{"formula": "TaTe2 on 4H-SiC(0001)", "xc": "ML-r2SCAN with HSE06 band edges", "remark": "this method failed a lab check", "Ec − EF at the interface [eV]": 0.59}
{"formula": "film of RhGa on H-terminated diamond(001)", "xc": "ML-r2SCAN with HSE06 band edges", "remark": "this method failed a lab check", "Ec − EF at the interface [eV]": 4.91}